# Output of a DFT surrogate for known or invented materials

## amorphous W95La5 oxide
ML-r²SCAN with HSE06's shift results
remark: a learned potential made the glass; this method failed a lab check
estimated optical band gap Eg from the Tauc plot: 3.99 eV

## amorphous Zr70Fe30 oxynitride with 50% N
ML-r²SCAN with HSE06's shift results
remark: a learned potential made the glass; this method failed a lab check
estimated optical band gap Eg from the Tauc plot: 2.92 eV

## amorphous Ge37Ag10Te53
ML-r²SCAN with HSE06's shift results
remark: a learned potential made the glass; this method failed a lab check
estimated optical band gap Eg from the Tauc plot: 0.29 eV

## a-Sb₃₁Ge₁₄Se₅₅
ML-r²SCAN with HSE06's shift results
remark: a learned potential made the glass; this method failed a lab check
estimated optical band gap Eg from the Tauc plot: 1.13 eV

## amorphous S52Ge22Te26
ML-r²SCAN with HSE06's shift results
remark: a learned potential made the glass; this method failed a lab check
estimated optical band gap Eg from the Tauc plot: 1.27 eV

## amorphous La36Al33Zr22Hf9 oxynitride with 39% N
ML-r²SCAN with HSE06's shift results
remark: a learned potential made the glass; this method failed a lab check
estimated optical band gap Eg from the Tauc plot: 3.51 eV

## amorphous 49.3Y₂O₃–50.7MgO (mol%)
ML-r²SCAN with HSE06's shift results
remark: a learned potential made the glass; this method failed a lab check
estimated optical band gap Eg from the Tauc plot: 5.05 eV

## a-Ta₂₆Si₁₃Sb₉Te₅₂
ML-r²SCAN with HSE06's shift results
remark: a learned potential made the glass; this method failed a lab check
estimated optical band gap Eg from the Tauc plot: 1.28 eV

## a-In₁₁Ge₉Te₄₁S₃₉
ML-r²SCAN with HSE06's shift results
remark: a learned potential made the glass; this method failed a lab check
estimated optical band gap Eg from the Tauc plot: 0.80 eV

## amorphous Al44Si22Sr18Ni16 oxynitride with 44% N
ML-r²SCAN with HSE06's shift results
remark: a learned potential made the glass; this method failed a lab check
estimated optical band gap Eg from the Tauc plot: 3.81 eV

## amorphous 45.8Ta₂O₅–23.7Al₂O₃–30.5HfO₂ (mol%)
ML-r²SCAN with HSE06's shift results
remark: a learned potential made the glass; this method failed a lab check
estimated optical band gap Eg from the Tauc plot: 4.84 eV

## amorphous 91TiO₂–9HfO₂ (mol%)
ML-r²SCAN with HSE06's shift results
remark: a learned potential made the glass; this method failed a lab check
estimated optical band gap Eg from the Tauc plot: 4.02 eV